Estimates, from a fitted model

For each compound: ML-estimated band gap E_g [eV]; ML-estimated thermal conductivity [W/(m K)]; ML-estimated highest Γ-point phonon frequency [cm⁻¹]
C<sub>24</sub>H<sub>66</sub>N<sub>6</sub>O<sub>3</sub>Fe<sub>3</sub>I<sub>17</sub> is 1.9, 1.61, 3169
Li<sub>8</sub>Tc<sub>2</sub>Ru<sub>4</sub>O<sub>7</sub>F<sub>24</sub> is 1.9, 1.50, 870
NaSb<sub>4</sub>K<sub>11</sub>O<sub>16</sub> is 3.8, 1.55, 695
K2NbNiS4 is 1.7, 1.22, 464
Cu<sub>0.54</sub>Li<sub>0.135</sub>Ga<sub>0.62</sub>Ge<sub>0.365</sub>S<sub>2</sub> is 2.5, 1.88, 452
BaMnIrO<sub>6</sub> is 0.57, 4.35, 707
Al<sub>4</sub>S<sub>5</sub> is 2.6, 5.4, 454
Se<sub>0.9</sub>O<sub>0.1</sub> is 1.9, 0.95, 528
Ag<sub>2</sub>Hg<sub>3</sub>(SnS<sub>4</sub>)<sub>2</sub> is 1.7, 0.56, 359
Ga<sub>4</sub>S<sub>3</sub> [Pnnm] is 1.9, 1.90, 350
Zn<sub>0.83</sub>S<sub>0.7</sub>Y<sub>0.3</sub>As<sub>0.17</sub> is 1.6, 1.93, 340
TlCr<sub>0.97</sub>Fe<sub>0.03</sub>O<sub>3</sub> is 1.5, 3.63, 648
Al<sub>0.58</sub>In<sub>0.42</sub>As [F-43m] is 1.7, 7.7, 365
Sc2B(PO4)3 is 6.6, 5.1, 1350
Fe0.9Ag0.1F3 is 2.7, 3.47, 621
DyTlTe2 is 1.0, 0.92, 135
Ti<sub>0.2</sub>Sr<sub>0.8</sub>N is 1.9, 2.70, 856
K<sub>0.12</sub>Cs<sub>3.88</sub>TeS [P4mm] is 3.1, 0.55, 156
Ag0.7Na0.3PO3 is 4.1, 1.15, 1211
Te<sub>0.9</sub>S<sub>0.1</sub>O<sub>3</sub> [P2<sub>1</sub>/c] is 3.0, 12.1, 985
MgCd<sub>2</sub>HgO<sub>4</sub> is 2.5, 4.13, 627
Tl<sub>2</sub>Cd<sub>3</sub>Te<sub>4</sub> is 1.3, 0.50, 157
Ga<sub>3</sub>SiAg<sub>3</sub>S<sub>8</sub> is 2.9, 0.61, 541
Si<sub>2</sub>CaO<sub>2</sub> is 1.6, 4.96, 758
SnH<sub>5</sub>CI<sub>2.45</sub>Br<sub>0.55</sub>N<sub>2</sub> is 1.7, 1.08, 2859
Cd3GaAs3SeS8 is 2.2, 0.75, 399
EuAu<sub>0.15</sub>Ni<sub>0.85</sub>Pb<sub>0.05</sub>O<sub>2</sub> is 1.3, 2.90, 545
CsCa<sub>0.98</sub>Tm<sub>0.02</sub>Br<sub>2.6</sub>I<sub>0.4</sub> is 6.1, 0.60, 210
Na0.96Li0.04B3P2S10 is 3.4, 2.14, 911
NaCu<sub>2</sub>BCl<sub>2</sub>S<sub>0.9</sub>Se<sub>2.1</sub> [R32] is 2.7, 0.80, 915
AgCd<sub>2</sub>GaSe<sub>4</sub> is 1.4, 1.24, 241
NaTa<sub>0.9</sub>Nb<sub>0.1</sub>O<sub>3</sub> is 3.8, 2.80, 925